Machine-learning estimates, not calculations

1. zincblende BAs in F-43m, Ba–vacancy pair moving on the B sublattice, q = -4: ML-estimated HSE06 migration barrier 3.89 eV